Surrogate-model predictions

{"compound": "zinc-blende SiGe", "space_group": "F-43m", "system": "P on Ge's site next to interstitial K, an ordered alloy", "method": "ML-estimated HSE06", "remark": "shallow levels aren't counted", "transition level above valence band (+2/0) [eV]": 0.79}
{"compound": "rhombohedral YOF", "system": "Te interstitial migration, doubly negative", "method": "ML-r²SCAN", "migration barrier [eV]": 1.5}
{"compound": "3C-SiC", "system": "Si-site Se neighboring C-site Se (Se_Si–Se_C)", "method": "ML-estimated HSE06", "remark": "shallow levels aren't counted", "transition level above valence band (+4/+3) [eV]": 0.58}
{"compound": "monoclinic HfO2", "system": "Hf-vacancy-assisted migration of Hf-site Ni, doubly negative", "method": "ML-predicted r²SCAN", "migration barrier [eV]": 3.34}
{"compound": "β-Ga2O3", "system": "Ni in an interstitial position neighboring Ga-site Li (Ni_i–Li_Ga)", "method": "ML-HSE06", "remark": "shallow levels aren't counted", "transition level above valence band (+2/+1) [eV]": 0.6}
{"compound": "monoclinic ZrO2", "system": "Zr-site Zn neighboring Zr-site Ga (Zn_Zr–Ga_Zr)", "method": "estimated HSE06", "binding energy (positive if they attract) (Ga_Zr(-1) + Zn_Zr(0) → Ga_Zr–Zn_Zr(-1)) [eV]": 0.94}
{"compound": "monoclinic InGaZnO4", "space_group": "P2/m, No. 10", "system": "Li in an interstitial position neighboring In-site Fe (Li_i–Fe_In), ordered mixed crystal", "method": "estimated HSE06", "binding energy (positive if they attract) (between neutral defects) [eV]": 1.05}
{"compound": "corundum (Al2O3)", "system": "Cr in an interstitial position neighboring Al-site Sn (Cr_i–Sn_Al)", "method": "ML-estimated HSE06", "binding energy (positive if they attract) (Fermi level at mid-gap) [eV]": -0.31}